Estimated by a model fitted to DFT

ML-r2SCAN+rVV10 predicts that tetragonal Cu2HgGeS4(110) on a cubic InAs(110) substrate has a work per unit area to separate the interface into two free surfaces of 0.95 J/m^2.